Machine-learning estimates, not calculations

When cubic TaC(100) on orthorhombic BaZnOS(010) is calculated with ML-estimated r²SCAN+rVV10 (remark: this method failed a lab check: work of separation), the work of interfacial separation is 0.69 J/m².